crystal & symmetry & case & functional & remark & result \\
\hline
AlSi6 & Imma & - & ML-r²SCAN & - & bulk modulus 89 GPa \\
Ga$_{2}$Zr$_{3}$Hf$_{15}$N$_{19}$ & P$\bar{3}$m1 & - & ML-r²SCAN & - & bulk modulus 242 GPa \\
C$_{6}$H$_{8}$O$_{6}$U & P$\bar{1}$ & - & ML-HSE & - & estimated band gap 4.35 eV \\
NH4Cd(HCO2)Cl2 & C2/c & - & ML-HSE & - & electronic permittivity 2.73 \\
Sm$_{3}$GeRh$_{3}$S$_{10}$ & R3 & - & ML-r²SCAN & - & bulk modulus 94 GPa \\
In0.5Ga0.5As0.9375Sb0.0625/ZnTe on InP(001) & - & - & ML-HSE06+SOC & this method failed a lab check & electron barrier from the first layer into the second 1.38 eV \\
crystalline HfMoC$_{2}$ gate on amorphous ZrO$_{2}$, with 2 O/nm² at the interface & - & - & ML-r²SCAN & a learned potential made the glass; this method failed a lab check & effective work function 3.66 eV \\
Sc5Sn & Cmmm & (151) surface & ML-r²SCAN & - & surface energy 1.22 J/m2 \\